Please note that all values here are machine-learned estimates of the indicated method's results, not actual calculations or measurements. Some random noise has been added.

The vacancy-dopant cluster binding energy (amount by which the neutral cluster lies below all its isolated neutral parts) obtained with surrogate HSE06 for a vacancy decorated with one Mg and three Sn on adjacent substitutional sites in diamond cubic Si (Fd-3m) is 4.4 eV.
[surrogate HSE06] The attachment energy (one extra neutral interstitial joining a neutral cluster, positive if bound) for the dopant-decorated vacancy Sb2V in Si with interstitial iron attached is 2.8 eV.
Note that the surrogate HSE06 binding energy of the complex (neutral pair from neutral constituents, energy cost of separating the pair) for a vacancy of Si next to Zn on Ge's site in zinc-blende SiGe (F-43m, an ordered alloy) is 1.9 eV.
Modelling Be_Ge-Br_Ge in zinc-blende SiGe (F4̄3m, ordered alloy phase) with surrogate HSE06, one finds that the pairing energy (neutral defects, positive if bound) is 1.86 eV.
We consider the vacancy-centred BiAlV cluster in diamond-cubic Ge, for which the surrogate HSE06 total complex binding energy (summed formation energies of the neutral constituents minus that of the neutral cluster) is 2.57 eV.
In this work, the trap binding energy (last interstitial only, all species neutral, positive if trapped) for the defect in diamond cubic Si (Fd-3m) made by adding one silver atom in an interstitial position to a cluster of four B substituted next to a vacancy at the surrogate HSE06 level is 3.6 eV.
When a substitutional Cd impurity next to a substitutional Sc impurity in diamond cubic Si is treated with surrogate HSE06, the binding energy (positive if they attract) (between neutral defects) is 1.2 eV.
We report the surrogate HSE06 binding energy for neutral pair from neutral constituents (positive = bound) for the Sc–Nb complex (Sc_Ge–Nb_Si) in zinc-blende SiGe (chemically ordered alloy) as about 2.9 eV.
Density functional theory with surrogate HSE06 puts the binding energy (positive if they attract) (between neutral defects) for Zn in an interstitial position complexed with Al in an interstitial position in α-germanium at 0.79 eV.
Surrogate HSE06 binding energy (positive if they attract) (between neutral defects) for interstitial Au next to interstitial Na in zinc-blende SiGe (F-43m, an ordered alloy): 1.5 eV.
If you need the binding energy (positive if they attract) (between neutral defects) for the Br_Si-Cd_Ge associate in zinc-blende SiGe (atomically ordered alloy), surrogate HSE06 gives about 2.6 eV.
In the surrogate HSE06 description of an extra iron atom between lattice sites trapped by a cluster of one Al substituted next to a vacancy in diamond-cubic Ge (Fd-3m), the trapping energy (energy released when the neutral cluster binds one more neutral interstitial) is 2.87 eV.
The surrogate HSE06 result for the pairing energy for neutral defects (positive = bound) of a pair made of a copper atom occupying a germanium lattice site and a selenium atom occupying a silicon lattice site in zinc-blende Si₀.₅Ge₀.₅ (ordered alloy structure) is 2.3 eV.
The surrogate HSE06 value of the binding energy (positive if they attract) (between neutral defects) for interstitial F next to interstitial Fe in diamond cubic Si (Fd-3m) is about 0.8 eV.
According to surrogate HSE06, the E_bind (neutral defects, energy cost of separating the pair) for a defect pair of substitutional Mn on the Si site and the Ru interstitial in zinc-blende SiGe (F-43m, atomically ordered alloy) equals about 2.1 eV.
